# Output of a DFT surrogate for real and hypothetical materials (not simulated directly)

Calculations on the (0 0 1) surface plane of ReZnOs [#11] with ML-r2SCAN yield a work function of 4.2 eV. With ML-r2SCAN, we obtain for the LaSi₂/AlN(101̄0) interface an interface energy of 1.5 J/m². Calculations on Dy₃PaO₇ [#8] with ML-r2SCAN, with HSE06's ε∞ yield a static permittivity of 18. With ML-HSE06, we obtain for Ni₅Pd₁₅Se₈S₁₂ [#141] a predicted band gap of 0.3 eV. With ML-r2SCAN, we obtain for the (0 1 1) surface plane of NaBiIrO₄ [#38] an adsorption energy of H by r2SCAN of -1.3 eV. Calculations on amorphous Si₃₂.₁Mg₄.₄O₅₃.₄N₁₀.₂ with an ML model of a learned potential yield a density of 2.4 g/cm³. Calculations on the (4 0 1̄) surface plane of Sr₅Zr₂N₆ [#15] with ML-r2SCAN+rVV10 yield an ionization energy of 2.3 eV. With ML-r2SCAN, we obtain for FeU6Ga5 [Immm] a plasma frequency of 2.1 eV. Calculations on 1L HfSe₂ supported on 1T-TaSe₂ with ML-r2SCAN+rVV10 with HSE06 band edges (remark: this method failed a lab check) yield an electron barrier of 0.3 eV. With ML-r2SCAN, we obtain for NaCrO₂ [#194] an electronic permittivity by r2SCAN of 4.2. Calculations on amorphous SiO2/HfO2 with an oxide layer of 50% Ga and 50% Y with ML-r2SCAN (remark: a learned potential made the glass; this method failed a lab check; the HfO2 is largely crystalline) yield a threshold shift of -0.17 V. Calculations on 1L MoTe₂ supported on Mo(110) with ML-r2SCAN+rVV10 with HSE06 band edges (remark: this method failed a lab check) yield an electron barrier of 0.6 eV.